| crystal | method | remark | work of separation [J/m²] |
|---|---|---|---|
| P-6m2 LiPd(0001) on Pnma Ni3B(010) | ML-r2SCAN+rVV10 | this method failed a lab check | 3.87 |
| Fm-3m Na2S(111) on R-3c Fe2O3(01-12) | ML-r2SCAN+rVV10 | this method failed a lab check | 0.73 |
| Pm-3m RbCaF3(110) on P213 RuSi(100) | ML-r2SCAN+rVV10 | this method failed a lab check | 0.88 |
| NaMgAs(101) (P4/nmm)/GeAsSe(001) (Pnna) stack | ML-r2SCAN+rVV10 | this method failed a lab check | 0.35 |
| Pnma Cr3C2(001) on Fd-3m MgCu2(100), fit 2 | ML-r2SCAN+rVV10 | this method failed a lab check | 3.41 |
| Na2Se(111) (Fm-3m)/TaSe3(001) (P21/m) stack | ML-r2SCAN+rVV10 | this method failed a lab check | 0.32 |
| NdPt2(111) (Fd-3m)/HfO2(100) (Pca21) stack | ML-r2SCAN+rVV10 | this method failed a lab check | 2.13 |
| GaSb(110) (F-43m)/Al2O3(0001) (R-3c) stack | ML-r2SCAN+rVV10 | this method failed a lab check | 0.52 |